Estimates for ideal, clean interfaces

| compound | method | remark | ideal work of separation [J/m^2] |
|---|---|---|---|
| P42/mnm IrO2(100) on F-43m ScPtSb(110) | ML-predicted r2SCAN+rVV10 | this method failed a lab check: work of separation | 3.2 |
| Rh(001)/IrSi(011) stack | ML-predicted r2SCAN+rVV10 | this method has passed no lab check, and failed one on pairs that react | 4.2 |
| hexagonal NbN(10-12) on top of PrHg(110) | ML-predicted r2SCAN+rVV10 | - | 3.1 |
| Pt(111) on top of YIr2(110) | ML-predicted r2SCAN+rVV10 | - | 4.3 |
| Hf2Si(001) on top of Al(100) | ML-predicted r2SCAN+rVV10 | - | 3.7 |
| Co2FeAl(111) on top of YGa2(0001) | ML-predicted r2SCAN+rVV10 | - | 4.1 |
| Mo5Si3(110) on top of TaSi2(0001) | ML-predicted r2SCAN+rVV10 | - | 4.4 |
| BAs(110) on top of Bi2MgO6(100) | ML-predicted r2SCAN+rVV10 | - | 4 |